Machine-learning estimates, not calculations

Within ML-r2SCAN+rVV10, a film of Fm-3m ZrO2 (110) on P6_3mc ZnO (11-20) is found to have an ideal work of separation (W_sep) of 1.6 J/m^2. a film of Cmmm BiTi8O7 (010) on Im-3m Mo (111) was studied in ML-r2SCAN+rVV10, where its ideal work of separation (W_sep) equals 2.8 J/m^2. Within ML-r2SCAN+rVV10, a film of P6_3/m Nb3S4 (11-20) on Fm-3m LaH2 (111) is found to have an ideal work of separation (W_sep) of 1.5 J/m^2. Within ML-r2SCAN+rVV10, a film of I4/mcm Nb5Si3 (101) on P6_3/mmc Ti (0001) is found to have an ideal work of separation (W_sep) of 4.5 J/m^2. P63/mmc Cr2AlC(10-10) on Fm-3m VN(100) was studied in ML-r2SCAN+rVV10, where its ideal work of separation (W_sep) equals 1.4 J/m^2. Within ML-r2SCAN+rVV10, I4/mcm W5Si3(110) on Pmmn Cu3Sn(100) is found to have an ideal work of separation (W_sep) of 3.3 J/m^2. a film of Im-3m Ta (100) on P4_2/mnm TiO2 (101) was studied in ML-r2SCAN+rVV10 (remark: this method failed a lab check: work of separation), where its ideal work of separation (W_sep) equals 2.9 J/m^2. Within ML-r2SCAN+rVV10, a film of I4/mmm In (101) on R-3m Bi2Te3 (0001) (remark: this method failed a lab check: work of separation) is found to have an ideal work of separation (W_sep) of 0.4 J/m^2. Within ML-r2SCAN+rVV10, a film of I4_1/amd Sn (101) on Ia-3 Ho2O3 (110) (remark: this method failed a lab check: work of separation) is found to have an ideal work of separation (W_sep) of 0.9 J/m^2. a film of P6_3/m Nb3S4 (10-10) on P4/mmm TiAl (101) was studied in ML-r2SCAN+rVV10, where its ideal work of separation (W_sep) equals 2.1 J/m^2. a film of Fm-3m Al (111) on R-3m RbTmO2 (0001) was studied in ML-r2SCAN+rVV10 (remark: this method failed a lab check: work of separation), where its ideal work of separation (W_sep) equals 0.3 J/m^2. a film of Cmcm ZrSi2 (010) on R-3m RbSmO2 (0001) was studied in ML-r2SCAN+rVV10 (remark: this method failed a lab check: work of separation), where its ideal work of separation (W_sep) equals 0.4 J/m^2. a film of P-3m1 PtSe2 (0001) on Fm-3m Rh (111) was studied in ML-r2SCAN+rVV10, where its ideal work of separation (W_sep) equals 1.9 J/m^2. Within ML-r2SCAN+rVV10, the aluminium diboride-type YB2 (10−11)–Cu (001) interface (remark: this method has passed no lab check, and failed one on pairs that react) is found to have a separation work of 2.9 J/m^2. a film of P6_3/mmc ScTe (10-10) on P6_3/mcm Zr5Si3 (0001) was studied in ML-r2SCAN+rVV10, where its ideal work of separation (W_sep) equals 1.4 J/m^2. P6/mmm MgB2(10-10) on Fm-3m MgS(100) was studied in ML-r2SCAN+rVV10 (remark: this method failed a lab check: work of separation), where its ideal work of separation (W_sep) equals 1 J/m^2. Within ML-r2SCAN+rVV10, a film of R-3m HgIn (01-12) on R-3m RbDyO2 (10-14) (remark: this method failed a lab check: work of separation) is found to have an ideal work of separation (W_sep) of 0.7 J/m^2. I4/mmm Pt2Si(112) on R-3m RbTmO2(10-11) was studied in ML-r2SCAN+rVV10 (remark: this method failed a lab check: work of separation), where its ideal work of separation (W_sep) equals 0.8 J/m^2. a film of Pnma Ni3B (011) on Fd-3m LaRh2 (110) was studied in ML-r2SCAN+rVV10, where its ideal work of separation (W_sep) equals 4.4 J/m^2. a film of P6_3/mmc Li3As (0001) on Fm-3m Na2Te (111) was studied in ML-r2SCAN+rVV10, where its ideal work of separation (W_sep) equals 0.4 J/m^2. a film of P6_3/mmc Ti2GaC (10-10) on F-43m GaN (110) was studied in ML-r2SCAN+rVV10 (remark: this method failed a lab check: work of separation), where its ideal work of separation (W_sep) equals 2.6 J/m^2. Within ML-r2SCAN+rVV10, a film of Fm-3m Yb (110) on I4/mmm Ba4As2O (001) (remark: this method failed a lab check: work of separation) is found to have an ideal work of separation (W_sep) of 1 J/m^2. V(110) on BaWO4(001) (scheelite structure) was studied in ML-r2SCAN+rVV10 (remark: this method failed a lab check: a work of adhesion's change between two substrates), where its separation work equals 1.7 J/m^2. Within ML-r2SCAN+rVV10, Fm-3m HoAs(100) on Cmcm NiB(111) is found to have an ideal work of separation (W_sep) of 1.7 J/m^2. a film of C2/m Ga2O3 (100) on P-4m2 AlInP2 (100) [zincblende (110)] was studied in ML-r2SCAN+rVV10, where its ideal work of separation (W_sep) equals 0.8 J/m^2. Within ML-r2SCAN+rVV10, a film of Im-3m Nb (110) on Pa-3 ZnSe2 (110) (remark: this method failed a lab check: work of separation) is found to have an ideal work of separation (W_sep) of 3.2 J/m^2. Within ML-r2SCAN+rVV10, a film of Pm-3n Nb3Te (100) on P4_2/n Hf3Ge (110) is found to have an ideal work of separation (W_sep) of 4.1 J/m^2. Within ML-r2SCAN+rVV10, a film of P6/mmm AlB2 (0001) on Fd-3m HfW2 (110) is found to have an ideal work of separation (W_sep) of 4.9 J/m^2. a film of P6/mmm LaCu2 (10-11) on Pm-3m TmMg (110) was studied in ML-r2SCAN+rVV10, where its ideal work of separation (W_sep) equals 2.2 J/m^2. Within ML-r2SCAN+rVV10, a film of P6/mmm YCu5 (10-10) on P6_422 TaSi2 (0001) is found to have an ideal work of separation (W_sep) of 3.5 J/m^2. a film of P6_3/mmc Mg (10-10) on F-43m BN (110) was studied in ML-r2SCAN+rVV10 (remark: this method failed a lab check: work of separation), where its ideal work of separation (W_sep) equals 0.9 J/m^2. a film of Pm-3m TbMg (100) on P-3m1 CaCd2P2 (0001) was studied in ML-r2SCAN+rVV10 (remark: this method failed a lab check: work of separation), where its ideal work of separation (W_sep) equals 2.1 J/m^2.